Estimated by a model fitted to DFT

When λ-LaBO3(011)/spinel Mg2GeO4(111) is calculated with ML-estimated r2SCAN+rVV10, the work of separation per unit area is 2.25 J/m². We ran ML-estimated r2SCAN+rVV10 on cubic NbN(100)/cubic ScPd3(100) and found that its work of separation per unit area is 2.39 J/m². We ran ML-estimated r2SCAN+rVV10 on R-3m La2GeI2(0001) on F-43m AlAs(111)A and found that its work of separation per unit area is 0.23 J/m². When I4/mmm La2BiO2(103) on C2/m In2Ge2O7(110) is calculated with ML-estimated r2SCAN+rVV10 (remark: this method failed a lab check: work of separation), the work of separation per unit area is 1.52 J/m². When a Be(0001) coating on LiYF4(101) is calculated with ML-estimated r2SCAN+rVV10 (remark: this method failed a lab check: a work of adhesion's change between two substrates), the interface separation energy is 0.49 J/m². When Cmce Ga(111) on P63/mmc Ti(10-10) is calculated with ML-estimated r2SCAN+rVV10, the work of separation per unit area is 3.51 J/m². We ran ML-estimated r2SCAN+rVV10 on R-3m PdCoO2(01-12) on Pnma YCuS2(100) (remark: this method failed a lab check: work of separation) and found that its work of separation per unit area is 1.57 J/m². We ran ML-estimated r2SCAN+rVV10 on cubic MgRh2O4(100)/sulvanite-type Cu3TaTe4(100) and found that its work of separation per unit area is 1.41 J/m². We ran ML-estimated r2SCAN+rVV10 on hexagonal NbSe2(0001)/β-KBiS2(11-20) (remark: this method failed a lab check: work of separation) and found that its work of separation per unit area is 0.41 J/m². We ran ML-estimated r2SCAN+rVV10 on monoclinic Ga2O3(100)/loellingite FeAs2(101) and found that its work of separation per unit area is 0.81 J/m². We ran ML-estimated r2SCAN+rVV10 on a V(110) coating on α-silicon nitride-structured Si3N4(10−10) (remark: this method failed its lab check) and found that its interface separation energy is 3.52 J/m². We ran ML-estimated r2SCAN+rVV10 on Fm-3m Al(100) on Pnma Ir2Si(010) and found that its work of separation per unit area is 3.98 J/m². When CsCl-type HoHg(110)/MoSi2-type TaNi2(112) is calculated with ML-estimated r2SCAN+rVV10, the work of separation per unit area is 3.13 J/m². We ran ML-estimated r2SCAN+rVV10 on a CuPd(110) coating on MoN(0001) (remark: this method has passed no lab check, and failed one on pairs that react) and found that its interface separation energy is 2.64 J/m². When cubic CdS(110)/orthorhombic K2S3(100) is calculated with ML-estimated r2SCAN+rVV10, the work of separation per unit area is 0.63 J/m². We ran ML-estimated r2SCAN+rVV10 on cubic LaSb(100)/hexagonal MoC(10-10) and found that its work of separation per unit area is 1.81 J/m². When rhombohedral LaCuO3(11-20)/orthorhombic ScSi(010) is calculated with ML-estimated r2SCAN+rVV10, the work of separation per unit area is 4.04 J/m². We ran ML-estimated r2SCAN+rVV10 on tetragonal ZrS(001)/orthorhombic HfSi(110) and found that its work of separation per unit area is 1.3 J/m². When tetragonal NbAs(103)/cubic HfC(100) is calculated with ML-estimated r2SCAN+rVV10, the work of separation per unit area is 1.53 J/m². When tetragonal CoPt(001)/cubic Cs2PbCl6(100) is calculated with ML-estimated r2SCAN+rVV10 (remark: this method failed a lab check: work of separation), the work of separation per unit area is 0.56 J/m². We ran ML-estimated r2SCAN+rVV10 on Hf(0001) on PtSi(011) (MnP structure) (remark: this method has passed no lab check, and failed one on pairs that react) and found that its interface separation energy is 3.8 J/m². We ran ML-estimated r2SCAN+rVV10 on cubic LaSn3(100)/cubic ZrC(100) and found that its work of separation per unit area is 2.22 J/m². When monoclinic NbAs2(001)/tetragonal SnO2(110) is calculated with ML-estimated r2SCAN+rVV10 (remark: this method failed a lab check: work of separation), the work of separation per unit area is 2.12 J/m². When P4/mmm NbRu(110) on I-4 ZnAl2Se4(100) is calculated with ML-estimated r2SCAN+rVV10 (remark: this method failed a lab check: work of separation), the work of separation per unit area is 1.87 J/m².